ML-DFT-r2SCAN predicts that BeTiO3 (beryllium titanate) in R-3 (temperature: 300) has a mean lattice thermal conductivity with one isotope of each element at 300 K by the Boltzmann equation in r2SCAN of 12.9 W/(m K).
ML-DFT-r2SCAN predicts that MgGa2O4 in Fd-3m (temperature: 300) has a mean lattice thermal conductivity with one isotope of each element at 300 K by the Boltzmann equation in r2SCAN of 23.8 W/(m K).